Estimates for ideal, clean interfaces

{"formula": "Pm-3n W(100) on I4/mmm Pa(101)", "xc": "ML-predicted r²SCAN+rVV10", "work of separation W_sep [J/m2]": 5}
{"formula": "P6/mmm YSi2(10-11) on Fm-3m SrF2(111)", "xc": "ML-predicted r²SCAN+rVV10", "remark": "this method failed a lab check: work of separation", "work of separation W_sep [J/m2]": 0.5}
{"formula": "Cu(110) [Fm-3m]/NiSi3P4(100) [I-42m] interface", "xc": "ML-predicted r²SCAN+rVV10", "remark": "this method failed a lab check: work of separation", "work of separation W_sep [J/m2]": 2.2}
{"formula": "Pd3Sn(100) [Pm-3m]/ZrSi2(010) [Cmcm] interface", "xc": "ML-predicted r²SCAN+rVV10", "work of separation W_sep [J/m2]": 4.4}
{"formula": "CdSnAs2(110) [I-42d]/Te(10-10) [P3121] interface", "xc": "ML-predicted r²SCAN+rVV10", "work of separation W_sep [J/m2]": 0.5}
{"formula": "Pt3Te4(0001) [R-3m]/PbBr2(001) [Pnma] interface", "xc": "ML-predicted r²SCAN+rVV10", "remark": "this method failed a lab check: work of separation", "work of separation W_sep [J/m2]": 0.3}
{"formula": "BaNb4O6(001) [P4/mmm]/Rh(100) [Fm-3m] interface", "xc": "ML-predicted r²SCAN+rVV10", "work of separation W_sep [J/m2]": 2.2}
{"formula": "PtAs2(100) [Pa-3]/GeO2(110) [P42/mnm] interface", "xc": "ML-predicted r²SCAN+rVV10", "work of separation W_sep [J/m2]": 1.1}
{"formula": "K3AuO(110) [Pm-3m]/ZrS3(001) [P21/m] interface", "xc": "ML-predicted r²SCAN+rVV10", "work of separation W_sep [J/m2]": 0.5}
{"formula": "Ba2HfS4(110) [I4/mmm]/SrMg2As2(10-11) [P-3m1] interface", "xc": "ML-predicted r²SCAN+rVV10", "work of separation W_sep [J/m2]": 0.8}
{"formula": "K2SnCl6(110) [Fm-3m]/Li2Se(110) [Fm-3m] interface", "xc": "ML-predicted r²SCAN+rVV10", "work of separation W_sep [J/m2]": 0.3}
{"formula": "Ti(0001) [P63/mmc]/KLaO2(10-14) [R-3m] interface", "xc": "ML-predicted r²SCAN+rVV10", "remark": "this method failed a lab check: work of separation", "work of separation W_sep [J/m2]": 1.3}